Approximate values from a learned model for materials that may not exist (not simulated directly):

Calculations on In0.875Al0.0625Ga0.0625P/In0.375Ga0.625As on InP(001) with ML-HSE06+SOC (remark: this method failed a lab check) yield a valence-band edge of In0.875Al0.0625Ga0.0625P above that of In0.375Ga0.625As of -0.48 eV. Calculations on AlSb/In0.6875Al0.3125As0.9375Sb0.0625 on GaSb(001) with ML-HSE06+SOC (remark: this method failed a lab check) yield a valence-band edge of AlSb above that of In0.6875Al0.3125As0.9375Sb0.0625 of 0.21 eV. Calculations on GaAs0.25Sb0.75/In0.125Al0.875As on AlAs0.9375P0.0625(001) with ML-HSE06+SOC (remark: this method failed a lab check) yield a valence-band edge of GaAs0.25Sb0.75 above that of In0.125Al0.875As of 1.38 eV. Calculations on In0.25Ga0.75P0.9375Sb0.0625/In0.5Ga0.5As0.8125P0.1875 on GaAs(001) with ML-HSE06+SOC (remark: this method failed a lab check) yield a valence-band edge of In0.25Ga0.75P0.9375Sb0.0625 above that of In0.5Ga0.5As0.8125P0.1875 of -0.32 eV. With ML-HSE06+SOC, we obtain for In0.6875Ga0.3125As0.8125Sb0.1875/MgSe on ZnTe(001) (remark: this method failed a lab check) a valence-band edge of In0.6875Ga0.3125As0.8125Sb0.1875 above that of MgSe of 1.89 eV. Calculations on Al0.125Ga0.875As0.1875Sb0.8125/AlAs0.8125Sb0.1875 on GaSb(110) with ML-HSE06+SOC (remark: this method failed a lab check) yield a valence-band edge of Al0.125Ga0.875As0.1875Sb0.8125 above that of AlAs0.8125Sb0.1875 of 0.60 eV. With ML-HSE06+SOC, we obtain for In0.8125Ga0.1875As/Cd0.125Mg0.875S0.25Te0.75 on In0.25Ga0.75As(001) (remark: this method failed a lab check) a valence-band edge of In0.8125Ga0.1875As above that of Cd0.125Mg0.875S0.25Te0.75 of 0.53 eV. Calculations on Si0.28125Ge0.59375Sn0.125/Si0.625Ge0.375 on Si0.75Ge0.25(001) with ML-HSE06+SOC (remark: this method failed a lab check) yield a valence-band edge of Si0.28125Ge0.59375Sn0.125 above that of Si0.625Ge0.375 of 0.66 eV. With ML-HSE06+SOC, we obtain for Al0.125Ga0.875As/In0.25Ga0.75P on GaAs(001) (remark: this method failed a lab check) a valence-band edge of Al0.125Ga0.875As above that of In0.25Ga0.75P of 0.31 eV. Calculations on AlAs0.75Sb0.25/Al0.5Ga0.5Sb on GaAs0.8125Sb0.1875(001) with ML-HSE06+SOC (remark: this method failed a lab check) yield a valence-band edge of AlAs0.75Sb0.25 above that of Al0.5Ga0.5Sb of -1.02 eV. With ML-HSE06+SOC, we obtain for Hg0.625Zn0.375Se/Cd0.375Mg0.625S0.0625Se0.9375 on InP(001) (remark: this method failed a lab check) a valence-band edge of Hg0.625Zn0.375Se above that of Cd0.375Mg0.625S0.0625Se0.9375 of 0.82 eV. With ML-HSE06+SOC, we obtain for MgSe/Hg0.1875Zn0.5625Cd0.25S0.4375Se0.4375Te0.125 on InP(001) (remark: this method failed a lab check) a valence-band edge of MgSe above that of Hg0.1875Zn0.5625Cd0.25S0.4375Se0.4375Te0.125 of -1.02 eV. With ML-HSE06+SOC, we obtain for In0.5Ga0.5As/In0.6875Al0.3125P on GaSb(001) (remark: this method failed a lab check) a valence-band edge of In0.5Ga0.5As above that of In0.6875Al0.3125P of 0.42 eV. With ML-HSE06+SOC, we obtain for Al0.9375Ga0.0625As0.5625P0.4375/Al0.125Ga0.875As on Ge(110) (remark: this method failed a lab check) a valence-band edge of Al0.9375Ga0.0625As0.5625P0.4375 above that of Al0.125Ga0.875As of -0.63 eV. Calculations on In0.125Ga0.875As0.8125P0.1875/ZnSe on GaAs(001) with ML-HSE06+SOC (remark: this method failed a lab check) yield a valence-band edge of In0.125Ga0.875As0.8125P0.1875 above that of ZnSe of 0.85 eV. With ML-HSE06+SOC, we obtain for ZnS0.25Se0.125Te0.625/In0.5625Ga0.4375As on GaP0.375Sb0.625(110) (remark: this method failed a lab check) a valence-band edge of ZnS0.25Se0.125Te0.625 above that of In0.5625Ga0.4375As of -0.36 eV. With ML-HSE06+SOC, we obtain for Ge/In0.0625Al0.1875Ga0.75As0.75Sb0.25 on InP(001) (remark: this method failed a lab check) a valence-band edge of Ge above that of In0.0625Al0.1875Ga0.75As0.75Sb0.25 of 0.49 eV. With ML-HSE06+SOC, we obtain for In0.5625Ga0.4375As/In0.75Al0.25As0.4375P0.5625 on InP(110) (remark: this method failed a lab check) a valence-band edge of In0.5625Ga0.4375As above that of In0.75Al0.25As0.4375P0.5625 of 0.36 eV. With ML-HSE06+SOC, we obtain for In0.25Al0.75As0.375P0.625/Al0.375Ga0.625As0.5625P0.4375 on GaAs(001) (remark: this method failed a lab check) a valence-band edge of In0.25Al0.75As0.375P0.625 above that of Al0.375Ga0.625As0.5625P0.4375 of -0.33 eV. With ML-HSE06+SOC, we obtain for In0.5Al0.5As0.9375P0.0625/In0.1875Al0.8125As0.6875Sb0.3125 on InP(001) (remark: this method failed a lab check) a valence-band edge of In0.5Al0.5As0.9375P0.0625 above that of In0.1875Al0.8125As0.6875Sb0.3125 of -0.26 eV. Calculations on Al0.0625Ga0.9375As0.375P0.625/Ge on GaAs(001) with ML-HSE06+SOC (remark: this method failed a lab check) yield a valence-band edge of Al0.0625Ga0.9375As0.375P0.625 above that of Ge of -0.78 eV. With ML-HSE06+SOC, we obtain for CdS0.4375Se0.5625/In0.4375Al0.5625As0.9375Sb0.0625 on InP0.8125Sb0.1875(001) (remark: this method failed a lab check) a valence-band edge of CdS0.4375Se0.5625 above that of In0.4375Al0.5625As0.9375Sb0.0625 of -0.92 eV. With ML-HSE06+SOC, we obtain for AlAs0.9375Sb0.0625/Al0.0625Ga0.9375As on GaAs(001) (remark: this method failed a lab check) a valence-band edge of AlAs0.9375Sb0.0625 above that of Al0.0625Ga0.9375As of -0.38 eV. With ML-HSE06+SOC, we obtain for MgSe0.1875Te0.8125/Al0.0625Ga0.9375Sb on GaSb(110) (remark: this method failed a lab check) a valence-band edge of MgSe0.1875Te0.8125 above that of Al0.0625Ga0.9375Sb of -1.53 eV. Calculations on In0.8125Ga0.1875As0.375P0.625/InAs0.5625P0.4375 on In0.375Al0.625As(110) with ML-HSE06+SOC (remark: this method failed a lab check) yield a valence-band edge of In0.8125Ga0.1875As0.375P0.625 above that of InAs0.5625P0.4375 of -0.20 eV. With ML-HSE06+SOC, we obtain for In0.125Al0.25Ga0.625As0.5625Sb0.4375/Al0.625Ga0.375As on In0.625Al0.375P(001) (remark: this method failed a lab check) a valence-band edge of In0.125Al0.25Ga0.625As0.5625Sb0.4375 above that of Al0.625Ga0.375As of 0.77 eV. With ML-HSE06+SOC, we obtain for Zn0.4375Cd0.5625Se/Zn0.4375Cd0.1875Mg0.375S0.375Se0.625 on InP(110) (remark: this method failed a lab check) a valence-band edge of Zn0.4375Cd0.5625Se above that of Zn0.4375Cd0.1875Mg0.375S0.375Se0.625 of 0.40 eV. With ML-HSE06+SOC, we obtain for In0.375Ga0.625As/Al0.25Ga0.75As0.625Sb0.375 on GaAs0.5Sb0.5(001) (remark: this method failed a lab check) a valence-band edge of In0.375Ga0.625As above that of Al0.25Ga0.75As0.625Sb0.375 of -0.18 eV. Calculations on InP/Hg0.1875Zn0.8125Se0.8125Te0.1875 on GaAs0.1875Sb0.8125(001) with ML-HSE06+SOC (remark: this method failed a lab check) yield a valence-band edge of InP above that of Hg0.1875Zn0.8125Se0.8125Te0.1875 of -0.01 eV. With ML-HSE06+SOC, we obtain for In0.125Ga0.875As/In0.625Al0.25Ga0.125P on Zn0.3125Cd0.6875Se(110) (remark: this method failed a lab check) a valence-band edge of In0.125Ga0.875As above that of In0.625Al0.25Ga0.125P of 0.56 eV. Calculations on In0.6875Ga0.3125As/In0.25Al0.625Ga0.125As0.375Sb0.625 on In0.5625Al0.4375P(001) with ML-HSE06+SOC (remark: this method failed a lab check) yield a valence-band edge of In0.6875Ga0.3125As above that of In0.25Al0.625Ga0.125As0.375Sb0.625 of -0.38 eV. With ML-HSE06+SOC, we obtain for Al0.875Ga0.125N/In0.125Al0.875N on GaN(0001) (remark: this method failed a lab check) a valence-band edge of Al0.875Ga0.125N above that of In0.125Al0.875N of -0.04 eV.